Surrogate-model predictions

ML-estimated HSE06 run on 4H-SiC, B on Si's site next to interstitial N (remark: shallow levels aren't counted) finished: -1/-2 level, VBM-referenced = 2.83 eV